# Predictions of a model fitted to DFT for materials that may not exist (not calculations)

With ML-r2SCAN, we obtain for ordered Hg0.2Zn0.8S (I-4m2) a mean lattice thermal conductivity with one isotope of each element at 300 K by the Boltzmann equation in r2SCAN of 4 W/(m K).
Calculations on Sc3Ag3Sb4 (I-43d) (at 300 K) with ML-r2SCAN+rVV10 yield an isotopically pure lattice thermal conductivity of 1.1 W/(m K).
Calculations on Ca9Zn3Sb16Te4 (P6_3mc) (absolute temperature 300 K) with ML-r2SCAN+rVV10 yield an isotopically pure lattice thermal conductivity of 1.0 W/(m K).
Calculations on AgGa4P3Se2 (P-4m2) (absolute temperature 300 K) with ML-r2SCAN+rVV10 yield an isotopically pure lattice thermal conductivity of 3.0 W/(m K).
Calculations on Li4CoN2 (P-1) (absolute temperature 300 K) with ML-r2SCAN yield an isotopically pure lattice thermal conductivity of 5 W/(m K).
Calculations on Sr2MgTeO6 (P1) with ML-r2SCAN yield a mean lattice thermal conductivity with one isotope of each element at 300 K by the Boltzmann equation in r2SCAN of 2.4 W/(m K).
Calculations on MgSi6O13 (P-1) (absolute temperature 300 K) with ML-r2SCAN yield an isotopically pure lattice thermal conductivity of 2.3 W/(m K).
With ML-r2SCAN+rVV10, we obtain for CsErTe2 (R-3m) (absolute temperature 300 K) an isotopically pure lattice thermal conductivity of 2.3 W/(m K).
Calculations on Nb2Co2MnSb (I-42d) (at 300 K) with ML-r2SCAN yield an isotopically pure lattice thermal conductivity of 17 W/(m K).
Calculations on ordered Sn0.875Si0.125O2 (R-3) (absolute temperature 300 K) with ML-r2SCAN yield an isotopically pure lattice thermal conductivity of 16 W/(m K).
With ML-r2SCAN, we obtain for CdZnGe2P4 (I-4) a mean lattice thermal conductivity with one isotope of each element at 300 K by the Boltzmann equation in r2SCAN of 20 W/(m K).
With ML-r2SCAN+rVV10, we obtain for ordered In0.8Ga0.2As (Imm2) (absolute temperature 300 K) an isotopically pure lattice thermal conductivity of 16 W/(m K).
Calculations on Cd2Ta2O7 (P-1) (absolute temperature 300 K) with ML-r2SCAN yield an isotopically pure lattice thermal conductivity of 2.2 W/(m K).
With ML-r2SCAN+rVV10, we obtain for CaAuBS3 (P1) a mean lattice thermal conductivity with one isotope of each element at 300 K by the Boltzmann equation in r2SCAN of 0.9 W/(m K).
Calculations on Sn2TeSe3 (C2) (temperature: 300) with ML-r2SCAN+rVV10 yield a mean lattice thermal conductivity with one isotope of each element at 300 K by the Boltzmann equation in r2SCAN of 1.9 W/(m K).
Calculations on Na5Co2Se4Br (I4mm) (absolute temperature 300 K) with ML-r2SCAN yield an isotopically pure lattice thermal conductivity of 1.2 W/(m K).
Calculations on Ac2WO6 (P2_12_12_1) (absolute temperature 300 K) with ML-r2SCAN yield an isotopically pure lattice thermal conductivity of 1.8 W/(m K).
With ML-r2SCAN, we obtain for ordered Ba0.25Sr0.75S (Cmmm) (absolute temperature 300 K) an isotopically pure lattice thermal conductivity of 7 W/(m K).
Calculations on CaGe7P12 (R-3) (absolute temperature 300 K) with ML-r2SCAN yield an isotopically pure lattice thermal conductivity of 1.2 W/(m K).
With ML-r2SCAN+rVV10, we obtain for Ba2CdS3 (Pnma) (temperature: 300) a mean lattice thermal conductivity with one isotope of each element at 300 K by the Boltzmann equation in r2SCAN of 2.0 W/(m K).
Calculations on K2Rb10Na3Ta5Se20 (Fddd) (at 300 K) with ML-r2SCAN+rVV10 yield an isotopically pure lattice thermal conductivity of 0.29 W/(m K).
Calculations on CuFeScO4 (P4122) (at 300 K) with ML-r2SCAN+U yield an isotopically pure lattice thermal conductivity of 6 W/(m K).
Calculations on ErPO4 (P2/c) (temperature: 300) with ML-r2SCAN yield a mean lattice thermal conductivity with one isotope of each element at 300 K by the Boltzmann equation in r2SCAN of 6 W/(m K).
Calculations on Mg2ZnSe2S (Cmc2_1) (absolute temperature 300 K) with ML-r2SCAN yield an isotopically pure lattice thermal conductivity of 11 W/(m K).